{"formula": "hexagonal Au3 Mg1 Mn2", "sg": "P6₃/mmc, no. 194", "xc": "ML-r2SCAN meta-GGA", "average volume per atom [A^3/atom]": 17.1}
{"formula": "rhombohedral Cs3 Cu1 In6 Ni4 Pd4", "sg": "R3m, no. 160", "xc": "ML-r2SCAN meta-GGA", "DOS(EF) [per eV per atom]": 0.533}
{"formula": "orthorhombic As3 Ga1 Mg3", "sg": "Pnma, no. 62", "xc": "ML-HSE06 hybrid DFT", "estimated minimum vertical gap between the valence and conduction bands [eV]": 0.98}
{"formula": "SAgHf2", "sg": "P4/mmm", "xc": "ML-r2SCAN meta-GGA", "Im ε_inter at ħω = 1.5 eV": 23.7}
{"formula": "rhombohedral Sb1 Sc4 Te3", "sg": "R-3m, no. 166", "xc": "ML-r²SCAN+rVV10", "avg. Im ε_inter for λ from 800 to 2500 nm": 6.6}
{"formula": "tetragonal Au1 Rh1 Ta2", "sg": "I4/mmm, no. 139", "xc": "ML-r2SCAN meta-GGA", "reflectivity for light of wavelength 550 nm [%]": 58.4}
{"formula": "Cu2TaO3(PO4)", "sg": "Cm", "xc": "ML-r²SCAN+U", "largest local spin moment inside an integration sphere [μB]": 0.73}
{"formula": "trigonal Ni24 Pd6 Pt1 Rh2 Ru3", "sg": "P3, no. 143", "xc": "ML-r2SCAN meta-GGA", "volume-normalised absorption cross-section of a small spherical particle in water over 700–1350 nm [μm²/μm³]": 2.97}
{"formula": "orthorhombic In3 Pt4 Sr3 Zn1", "sg": "Immm, no. 71", "xc": "ML-r2SCAN meta-GGA", "average volume per atom [A^3/atom]": 23.6}
{"formula": "tetragonal Si₃Ge(110) [diamond structure (100)] with a rhombohedral MgTiO₃(10-14) overlayer", "xc": "ML-r²SCAN+rVV10", "interfacial dipole energy [eV]": -0.83}
{"formula": "Zr3NbPd", "sg": "Immm", "xc": "ML-r2SCAN meta-GGA", "reflectivity for light of wavelength 450 nm [%]": 55.9}
{"formula": "monoclinic Ga1 O5 V2", "sg": "C2/c, no. 15", "xc": "ML-r²SCAN+U", "max. polar LO freq. [1/cm]": 890}
{"formula": "Tl2KMoF6", "sg": "Fm-3m", "xc": "ML-r²SCAN+U", "m*_DOS (electrons) [m0]": 0.50}
{"formula": "trigonal Au1 Ni2 W6", "sg": "P-3m1, no. 164", "xc": "ML-r2SCAN meta-GGA", "lowest plasmon energy ħω_pl [eV]": 17.8}
{"formula": "triclinic C₈H₇InN₃OS₂", "sg": "P-1, no. 2", "xc": "ML-r²SCAN+rVV10 shifted to the HSE06 gap", "threshold energy for direct absorption of 10 per micrometer [eV]": 3.81}
{"formula": "monoclinic Bi1 F5 Sn1", "sg": "C2/c, no. 15", "xc": "ML-HSE06 hybrid DFT", "optical polarizability [Å³ per formula unit]": 11.6}
{"formula": "GdB₂/c-BN(001) metal-semiconductor junction", "xc": "ML-r²SCAN with HSE06 band edges", "remark": "this method failed a lab check; 4f levels left out", "Schottky barrier Φp [eV]": 2.81}
{"formula": "triclinic Ga8 O28 Si7 Sn1", "sg": "P1, no. 1", "xc": "ML-r2SCAN meta-GGA", "electron-polaron binding energy Eb [meV]": 142}
{"formula": "triclinic Bi15 F32 Na1 O8", "sg": "P1, no. 1", "xc": "ML-r²SCAN+rVV10 shifted to the HSE06 gap", "index of refraction n for 589 nm light": 1.96}
{"formula": "LaRh2Bi2", "sg": "P21", "xc": "ML-r2SCAN meta-GGA", "volume-normalised absorption cross-section of a small spherical particle in water over 400–700 nm [μm²/μm³]": 16.4}
{"formula": "orthorhombic C23 Co2 Sn14 Th1 Ti28", "sg": "Fmmm, no. 69", "xc": "ML-r2SCAN meta-GGA", "ρ × λ (worst axis) [×10⁻¹⁶ Ω m²]": 77}
{"formula": "tetragonal Al1 Hf2 Ni2", "sg": "P4/mbm, no. 127", "xc": "ML-r2SCAN meta-GGA", "Im(ε) at 633 nm": 22.2}
{"formula": "Cd2Mn2AsSb3", "sg": "C2", "xc": "ML-GW (G₀W₀@r²SCAN)", "estimated energy gap including spin-orbit interaction [eV]": 0.59}
{"formula": "triclinic Cs7 Np4 Rb2 S3 Se13", "sg": "P-1, no. 2", "xc": "ML-r²SCAN+rVV10", "largest local spin moment inside an integration sphere [μB]": 2.43}
{"formula": "KOsBr6", "sg": "R-3", "xc": "ML-HSE06 hybrid DFT", "estimated minimum vertical gap between the valence and conduction bands [eV]": 1.43}
{"formula": "tetragonal F7 Na3 Ni2", "sg": "I4/mmm, no. 139", "xc": "ML-r²SCAN+U", "vibrational free energy at 200 K [meV/atom]": 28.7}
{"formula": "tetragonal Ge4 Ni1", "sg": "P4/nbm, no. 125", "xc": "ML-r²SCAN+rVV10", "ρ × λ (worst axis) [×10⁻¹⁶ Ω m²]": 11.2}
{"formula": "tetragonal Mo6 Ni7", "sg": "P-4m2, no. 115", "xc": "ML-r2SCAN meta-GGA", "ρλ [×10⁻¹⁶ Ω m²]": 15.5}
{"formula": "In₀.₁₈₇₅Al₀.₃₁₂₅Ga₀.₅As/AlSb₀.₂₅As₀.₇₅ heterojunction on Si(001)", "xc": "ML-HSE06+SOC", "estimated Eg(AlAs₀.₇₅Sb₀.₂₅) [eV]": 0.99}
{"formula": "GdHO", "sg": "P4/nmm", "xc": "ML-r2SCAN meta-GGA", "vibrational free energy at 100 K [meV/atom]": 91.6}
{"formula": "monoclinic Cr2 Cu7 O4 S16 Y6", "sg": "P2₁, no. 4", "xc": "ML-r²SCAN+U", "density ρ [g/cm³]": 4.37}
{"formula": "orthorhombic Br6 Cr1 F18 La4 Mn3(111) surface", "sg": "Iba2, no. 45", "xc": "ML-r²SCAN+U", "estimated Eg(surface) [eV]": 1.03}